Machine-learning estimates, not calculations

Crystal & Theory & Remark & Result \\
\hline
cubic ScSb(100) grown on cubic ZrN(100) & ML-estimated r²SCAN+rVV10 & - & work per unit area to separate the interface into two free surfaces 1.28 J/m^2 \\
B20 PdGa(100) grown on bcc V(110) & ML-estimated r²SCAN+rVV10 & - & work per unit area to separate the interface into two free surfaces 3.67 J/m^2 \\
rutile RuO$_2$(110) grown on cubic ScNiBi(110) & ML-estimated r²SCAN+rVV10 & this method failed a lab check: work of separation & work per unit area to separate the interface into two free surfaces 2.61 J/m^2 \\
Si-ended Mo$_3$Si(110) with a NiAl(110) overlayer & ML-estimated r²SCAN+rVV10 & this method has passed no lab check, and failed one on pairs that react & reversible work per unit area to separate the interface into two free surfaces 3.06 J/m^2 \\
Cu3Au-type PaIr$_3$(100) grown on tetragonal Hf$_2$Si(211) & ML-estimated r²SCAN+rVV10 & - & work per unit area to separate the interface into two free surfaces 5.47 J/m^2 \\
cubic ScSe(100) grown on hexagonal YCu$_5$(10$\bar{1}$0) & ML-estimated r²SCAN+rVV10 & - & work per unit area to separate the interface into two free surfaces 1.46 J/m^2 \\
tetragonal V$_3$B$_2$(201) grown on cubic GaP(100) & ML-estimated r²SCAN+rVV10 & this method failed a lab check: work of separation & work per unit area to separate the interface into two free surfaces 3.02 J/m^2 \\
trigonal Ta$_2$C(10$\bar{1}$0) grown on cubic BaSnO$_3$(100) & ML-estimated r²SCAN+rVV10 & this method failed a lab check: work of separation & work per unit area to separate the interface into two free surfaces 3.27 J/m^2 \\
rhombohedral SrSn$_2$As$_2$(0001) grown on cubic Mo$_3$Ge(100) & ML-estimated r²SCAN+rVV10 & - & work per unit area to separate the interface into two free surfaces 2.24 J/m^2 \\
CsCl-type LiTl(100) grown on tetragonal TiH$_2$(112) & ML-estimated r²SCAN+rVV10 & - & work per unit area to separate the interface into two free surfaces 1.32 J/m^2 \\
cubic AlAs(110) grown on orthorhombic Sr$_3$Sn$_2$O$_7$(100) & ML-estimated r²SCAN+rVV10 & - & work per unit area to separate the interface into two free surfaces 0.71 J/m^2 \\
hexagonal Pt$_2$Ge(10$\bar{1}$1) grown on hexagonal TiSe(10$\bar{1}$0) & ML-estimated r²SCAN+rVV10 & - & work per unit area to separate the interface into two free surfaces 2.03 J/m^2 \\
cubic BAs(111)A grown on tetragonal ScPO$_4$(100) & ML-estimated r²SCAN+rVV10 & - & work per unit area to separate the interface into two free surfaces 0.58 J/m^2 \\
fcc Rh(100) grown on anti-Ruddlesden–Popper Ca$_4$Bi$_2$O(001) & ML-estimated r²SCAN+rVV10 & this method failed a lab check: work of separation & work per unit area to separate the interface into two free surfaces 1.98 J/m^2 \\
cubic HfRu(110) grown on monoclinic ZrTe$_3$(001) & ML-estimated r²SCAN+rVV10 & - & work per unit area to separate the interface into two free surfaces 1.81 J/m^2 \\
hexagonal NiSb(10$\bar{1}$1) grown on monoclinic Pd$_7$Se$_2$(001) & ML-estimated r²SCAN+rVV10 & - & work per unit area to separate the interface into two free surfaces 2.59 J/m^2 \\
orthorhombic AlO$_2$H(100) grown on rhombohedral LaAlO$_3$(11$\bar{2}$0) & ML-estimated r²SCAN+rVV10 & - & work per unit area to separate the interface into two free surfaces 1.33 J/m^2 \\
tetragonal CuInSe$_2$(101) grown on tetragonal AlInAs$_2$(100) [zincblende (110)] & ML-estimated r²SCAN+rVV10 & - & work per unit area to separate the interface into two free surfaces 0.75 J/m^2 \\
cubic VN(100) grown on hexagonal MoSe$_2$(0001) & ML-estimated r²SCAN+rVV10 & this method failed a lab check: work of separation & work per unit area to separate the interface into two free surfaces 0.64 J/m^2 \\
Pnma NiGe(011) on P-3m1 Tm2O2S(0001) & ML-estimated r²SCAN+rVV10 & this method failed a lab check: work of separation & work per unit area to separate the interface into two free surfaces 1.24 J/m^2 \\
Pm-3m Ba3SnO(110) on Pnnm RuAs2(010) & ML-estimated r²SCAN+rVV10 & this method failed a lab check: work of separation & work per unit area to separate the interface into two free surfaces 1.14 J/m^2 \\
hexagonal MgB$_2$(10$\bar{1}$1) grown on ε-ZnO$_2$H$_2$(010) & ML-estimated r²SCAN+rVV10 & this method failed a lab check: work of separation & work per unit area to separate the interface into two free surfaces 1.64 J/m^2 \\
tetragonal Hf$_5$Te$_4$(110) grown on bcc Mo(110) & ML-estimated r²SCAN+rVV10 & - & work per unit area to separate the interface into two free surfaces 2.54 J/m^2 \\
orthorhombic Pd$_3$S(001) grown on bcc W(110) & ML-estimated r²SCAN+rVV10 & - & work per unit area to separate the interface into two free surfaces 3.9 J/m^2 \\